Rough figures, taken from calculations and perturbed at random

Task: estimate the approximate r2SCAN result for diffusing O interstitials with charge -2 in 4H-SiC.
Answer: activation energy for migration (within the (0 0 1) plane) 2.47 eV